Machine-learning estimates, not calculations

| Formula | Theory | Work of separation per unit area [J m⁻²] |
|---|---|---|
| Fm-3m LuS(100) on Cmcm TiSi2(010) | estimated r²SCAN+rVV10 | 2.06 |
| Pmmn Cu$_3$Sn(100) with an I4$_1$/amd Zr$_9$S$_2$(101) overlayer | estimated r²SCAN+rVV10 | 3.01 |